Estimates, from a fitted model

Columns: ML-estimated second-order elastic constant C44 [GPa]; ML-estimated Young's modulus [GPa]; ML-estimated highest phonon frequency [cm⁻¹]; ML-estimated rigidity modulus [gigapascals]
Hf$_{0.51}$Zr$_{0.49}$ 45 120 131 44
In$_{0.94}$Pb$_{0.06}$ 9 22 119 7.9
Sr$_3$Te$_2$O$_9$ 46 130 790 49
F$_{10}$KPd$_3$ 18 46 573 18
BAs$_{0.9}$P$_{0.1}$ 150 290 772 130
Fe$_{0.88}$Mn$_{0.12}$ 120 200 314 77
Cr0.08V0.92 34 120 296 48
KCdBr3 9 24 192 9
Pt$_{0.44}$Ni$_{0.56}$ 120 220 253 80
PtSe 24 72 275 27
AuNaRb$_2$Cl$_6$ 8 21 330 8
Fe2.63Ti0.37O4 66 160 693 59
NbPt 150 330 207 130
Mn$_{0.64}$Fe$_{0.36}$ 110 200 309 80
W$_{0.94}$Ge$_{0.06}$ (Im$\bar{3}$m, no. 229) 150 360 269 140
Si0.02Ge0.98S2 14 37 471 15
GaO$_4$V 50 140 990 54
Na$_{0.92}$K$_{0.08}$F 24 67 292 28
F$_2$ 1.7 9 1108 3.5
Fe$_3$Mn 140 210 300 80
TlBrO3 14 35 742 14
YP$_2$ (P6/mmm, no. 191) 49 130 418 50
Zr$_2$Tb$_2$S$_7$ 47 100 384 42
Ca3GeTe4 24 60 189 24
Ni$_{0.9}$Sr$_{0.1}$O 90 220 556 90
Ge$_2$Au$_7$ (P$\bar{6}$2m, no. 189) 26 59 163 20
CeB$_{3.72}$Te$_{2.48}$ 46 120 915 50
HgEuF$_3$ 19 53 353 21
Ba$_3$Cl$_2$F$_4$ 23 56 294 23
TiY (Pm-3m) 33 73 180 28
LaO$_2$ 61 160 689 61